None of the values below was calculated or measured; each is a machine-learned estimate of what the named method would yield. Some random noise has been added.

Going by ML-estimated HSE06, the binding energy (positive if they attract) (between neutral defects) for Cl replacing As next to an interstitial Pt atom in GaAs should be about 1.18 eV.
For the pairing energy for neutral defects (positive = bound) for rhenium substituting for hafnium adjacent to a native hafnium interstitial (Re_Hf–Hfᵢ) in monoclinic hafnium oxide, the ML-estimated HSE06 value is about 5.9 eV.
The entry for N at an interstitial site complexed with a substitutional Bi impurity at the Ga site in zinc-blende gallium monophosphide records the ML-estimated HSE06 association energy (energy cost of separating the pair) for neutral defects as 1.8 eV.
ML-estimated HSE06 binding energy (positive = bound) for neutral defects for the Zn_i-V_O complex in quartz (silicon(IV) oxide) (P3_221, #154): 2.6 eV.
Going by ML-estimated HSE06, the pair binding energy for neutral defects (positive if bound) for a complex of substitutional bromine on the oxygen site and substitutional arsenic on the aluminum site in theta-aluminium oxide should be about 0.87 eV.
We report the ML-estimated HSE06 binding energy (positive = bound) for neutral defects for Co on Ga's site next to F on O's site in β-Ga2O3 (C2/m) as 0.4 eV.
